Surrogate-model predictions

AlInP2(112) (P-4m2) [zincblende (110)]/CdSnP2(110) (I-42d) | ML-predicted r2SCAN+rVV10 | work of separation 1.7 J/m²
WSe2(0001) (P6_3/mmc)/LiCoO2(10-14) (R-3m) | ML-predicted r2SCAN+rVV10 | work of separation 0.5 J/m²
Pm-3m RuAl(111) on Fm-3m Pb(100) | ML-predicted r2SCAN+rVV10 | work of separation 2.8 J/m²
SrTl(110) (Pm-3m)/ZnGa2O4(110) (Fd-3m) | ML-predicted r2SCAN+rVV10 (remark: this method failed a lab check: work of separation) | work of separation 1.5 J/m²
B(10-11) (R-3m)/MgTiO3(0001) (R-3) | ML-predicted r2SCAN+rVV10 | work of separation 2.7 J/m²
Au(100) (Fm-3m)/ZnSe(100) (F-43m) | ML-predicted r2SCAN+rVV10 (remark: this method failed a lab check: work of separation) | work of separation 1.1 J/m²
I41/a CaWO4(001) on 4H SiC(11-20) | ML-predicted r2SCAN+rVV10 | work of separation 2.4 J/m²
Cmcm YGe(010) on Fm-3m Ag(110) | ML-predicted r2SCAN+rVV10 | work of separation 2.1 J/m²
LaCrO3(100) (Pnma)/CuBS2(101) (I-42d) | ML-predicted r2SCAN+rVV10 | work of separation 1.1 J/m²
KH(100) (Fm-3m)/SnO(001) (P4/nmm) | ML-predicted r2SCAN+rVV10 | work of separation 0.2 J/m²
Sc(0001) in contact with SnO2(100) | ML-predicted r2SCAN+rVV10 (remark: this method failed a lab check: a work of adhesion's change between two substrates) | work of separation 6.1 J/m²
SiC(100) (F-43m)/HfPdSn(100) (F-43m) | ML-predicted r2SCAN+rVV10 | work of separation 3.9 J/m²
Hf3Al3C5(0001) (P6_3/mmc)/RuAl(110) (Pm-3m) | ML-predicted r2SCAN+rVV10 | work of separation 3.6 J/m²
SrGa4(112) (I4/mmm)/TiC(100) (Fm-3m) | ML-predicted r2SCAN+rVV10 | work of separation 1.6 J/m²
Fm-3m Cu(111) on P-3m1 SnS2(0001) | ML-predicted r2SCAN+rVV10 (remark: this method failed a lab check: work of separation) | work of separation 1.1 J/m²
Pd4Se(001) (P-42_1c)/LaMg3(100) (Fm-3m) | ML-predicted r2SCAN+rVV10 | work of separation 4.1 J/m²
Mo(111) (Im-3m)/Nd2O3(0001) (P-3m1) | ML-predicted r2SCAN+rVV10 (remark: this method failed a lab check: work of separation) | work of separation 1.7 J/m²
KPrS2(0001) (R-3m)/Bi2Se3O10(100) (C2/c) | ML-predicted r2SCAN+rVV10 | work of separation 0.6 J/m²
Co2Si(100) (Pnma)/Ag2ZnSiO4(010) (Pc) | ML-predicted r2SCAN+rVV10 (remark: this method failed a lab check: work of separation) | work of separation 2.2 J/m²
Ir(111) on VSi2(0001) (C40 structure) | ML-predicted r2SCAN+rVV10 (remark: this method has passed no lab check, and failed one on pairs that react) | work of separation 5 J/m²
Fm-3m Ag(111) on P4/nmm BiOF(001) | ML-predicted r2SCAN+rVV10 (remark: this method failed a lab check: work of separation) | work of separation 0.6 J/m²
BaAgP(10-10) (P6_3/mmc)/PtO2(110) (Pnnm) | ML-predicted r2SCAN+rVV10 | work of separation 2.3 J/m²
R-3m NaInS2(10-11) on R-3m MgCN2(11-20) | ML-predicted r2SCAN+rVV10 | work of separation 0.4 J/m²
Pm-3m KTaO3(110) on P21/c XeF4(10-2) | ML-predicted r2SCAN+rVV10 | work of separation 1.9 J/m²